Crystal & Space group & Case & Functional & Remark & Result \\
\hline
CdRa2As2 & P-3m1 & - & ML-r2SCAN and r2SCAN+rVV10 & - & optical permittivity ε$_{opt}$ 8.9 \\
Y3Mn2SbSeO7 & Cm & (51-5) surface & ML-r2SCAN+rVV10 & - & surface energy 1.01 J/m2 \\
amorphous La0.6Hf0.4O1.7 on SiGe3 & - & - & ML-r2SCAN with hybrid band edges & a learned potential made the glass; this method failed a lab check & CBO (La$_{0.6}$Hf$_{0.4}$O$_{1.7}$ relative to SiGe$_{3}$) 2.56 eV \\
zirconium lead selenide Zr$_{5}$Pb$_{3}$Se & P6$_{3}$/mcm & (11-20) face & ML-DFT-r2SCAN & - & vacuum work function 4.08 eV \\
copper iron indium selenide Cu$_{2}$FeInSe$_{4}$ & I-42m & calculated at 300 K & ML-DFT-r2SCAN & - & lattice thermal conductivity without isotope scattering 6.8 W/(m K) \\
intermetallic Ta$_{10}$Nb$_{15}$Ir$_{2}$Au$_{3}$ & P4/mmm & - & ML-DFT-r2SCAN & - & plasma energy 4.28 eV \\
Ba$_{3}$Al$_{4}$Si$_{4}$S$_{17}$ & Fd-3m & - & ML-r2SCAN+rVV10 & - & electron band mass 0.59 m₀ \\
Co9As20Ir9 & P42/mnm & - & ML-DFT-PBEsol & - & formation enthalpy -0.32 eV/atom \\